Estimates, from a fitted model

# ML-estimated Debye temperature Θ_D [K]; ML-estimated highest phonon frequency [cm⁻¹]
Ir₂EuC₂ is 256 860
Ru₄TlYb is 231 290
AlFeV₂ is 520 370
Cu₃Y₅ is 192 170
GeO₂C₂ (No. 127) is 319 1600
Cr₆Co₆C is 513 500
LaSiAu₃ is 197 290
Sn₃Ti₅B is 410 540